SrRhSi3 (I4mm); ML-DFT-r2SCAN; shear modulus: 52 GPa
CsAu (F-43m); ML-DFT-HSE06; predicted band gap: 3.10 eV
a-Ca0.7Hf0.3O1.11N0.12–GaAs interface; ML-r2SCAN with hybrid band edges (remark: a learned potential made the glass; this method failed a lab check); electron barrier: 1.64 eV
SrTh(101) surface (P4/mmm); ML-DFT-r2SCAN; work function: 3.03 eV
copper (Cmce), dilute substitutional Al impurity (AlCu); ML-r2SCAN+rVV10; heat of solution from its element: -0.26 eV
Pb4Re6O19 (R3); ML-DFT-r2SCAN (remark: without LO-TO splitting); highest zone-center phonon: 861 cm-1
W2MoS6 (P-6m2), S on W's site; ML-r2SCAN+rVV10 with HSE06 band edges (remark: further charges may be stable); transition level above valence band (0/-1): 0.91 eV
Nb7Ge (Cmcm); ML-DFT-r2SCAN; predicted band gap: 0.00 eV